{"compound": "InSr11Sb9", "space_group": "Iba2", "system": "temperature: 300", "method": "ML-r2SCAN+rVV10", "κL (avg., isotopically pure, 300 K, r2SCAN-BTE) [W/m·K]": 0.9}
{"compound": "ZnCu2SiSe2O2", "space_group": "C2", "method": "ML-r²SCAN", "κL (avg., isotopically pure, 300 K, r2SCAN-BTE) [W/m·K]": 2.8}
{"compound": "Sc2Ni4AgNaO8", "space_group": "P-3m1", "method": "ML-r²SCAN", "κL (avg., isotopically pure, 300 K, r2SCAN-BTE) [W/m·K]": 13}
{"compound": "ScNbSr2O6", "space_group": "P2_1/c", "method": "ML-r2SCAN+rVV10", "κL (avg., isotopically pure, 300 K, r2SCAN-BTE) [W/m·K]": 3}